Surrogate-model predictions

Q: What does ML-r2SCAN+rVV10 give for Pm-3m TiRe(110) on R-3m AgInO2(01-12) (remark: this method failed a lab check: work of separation)?
A: The work of separation (WoS) is 2.9 J m⁻².

Task: estimate the ML-r2SCAN+rVV10 result for P21/m NbSe3(001) on Fm-3m Ag(110).
Answer: work of separation (WoS) 1.1 J m⁻²

Task: estimate the ML-r2SCAN+rVV10 result for a TaB2(0001) [P6/mmm]/LaGa2(0001) [P6/mmm] junction.
Answer: work of separation (WoS) 3.9 J m⁻²

Q: What does ML-r2SCAN+rVV10 give for a LaMg(100) [Pm-3m]/Cs2O(10-14) [R-3m] junction (remark: this method failed a lab check: work of separation)?
A: The work of separation (WoS) is 1.4 J m⁻².

Q: What does ML-r2SCAN+rVV10 give for P63/mmc Re(10-11) on Pmc21 AlGaN2(010) [wurtzite (10-10)] (remark: this method failed a lab check: work of separation)?
A: The work of separation (WoS) is 3.5 J m⁻².

Q: What does ML-r2SCAN+rVV10 give for a Sc2Se3(001) [Fddd]/La2Zr2O7(110) [Fd-3m] junction?
A: The work of separation (WoS) is 0.8 J m⁻².

Task: estimate the ML-r2SCAN+rVV10 result for a TlAlF4(001) [P4/mmm]/KI(110) [Fm-3m] junction.
Answer: work of separation (WoS) 0.2 J m⁻²

Q: What does ML-r2SCAN+rVV10 give for Cu3Au(111) in contact with MnP-type NiSi(210) (remark: this method has passed no lab check, and failed one on pairs that react)?
A: The interfacial cleavage energy is 2.9 J m⁻².

Q: What does ML-r2SCAN+rVV10 give for a La2BiO2(101) [I4/mmm]/ZrSi2(010) [Cmcm] junction?
A: The work of separation (WoS) is 1.9 J m⁻².

Q: What does ML-r2SCAN+rVV10 give for a Mo3Ga(100) [Pm-3n]/Zr2InN(10-10) [P6_3/mmc] junction?
A: The work of separation (WoS) is 2.7 J m⁻².

Task: estimate the ML-r2SCAN+rVV10 result for a BP(100) [F-43m]/GeSe(100) [Pnma] junction.
Answer: work of separation (WoS) 1.6 J m⁻²

Q: What does ML-r2SCAN+rVV10 give for a ScPO4(110) [I4_1/amd]/KCl(100) [Fm-3m] junction?
A: The work of separation (WoS) is 0.2 J m⁻².

Q: What does ML-r2SCAN+rVV10 give for a Ti3Al(0001) [P6_3/mmc]/ZnCr2O4(111) [Fd-3m] junction (remark: this method failed a lab check: work of separation)?
A: The work of separation (WoS) is 3.3 J m⁻².

Task: estimate the ML-r2SCAN+rVV10 result for a ZrRh3(100) [Pm-3m]/CaMg2Sb2(0001) [P-3m1] junction (remark: this method failed a lab check: work of separation).
Answer: work of separation (WoS) 2.5 J m⁻²

Q: What does ML-r2SCAN+rVV10 give for an Al(100) [Fm-3m]/TiSb2(112) [I4/mcm] junction?
A: The work of separation (WoS) is 1.6 J m⁻².

Q: What does ML-r2SCAN+rVV10 give for a PrCd(111) [Pm-3m]/YMg(100) [Pm-3m] junction?
A: The work of separation (WoS) is 2 J m⁻².